Surrogate-model predictions

1. diamond cubic silicon (space group Fd-3m), Co interstitial neighboring the Na interstitial: estimated DFT-HSE06 binding energy (positive if they attract) (Co_i(0) + Na_i(+1) + e⁻ → Co_i–Na_i(0)) 0.23 eV
2. α-quartz germanium oxide, O-site S neighboring a Ge vacancy: surrogate DFT-HSE06 binding energy (positive if they attract) (S_O(0) + v_Ge(-2) → S_O–v_Ge(-2)) 3.25 eV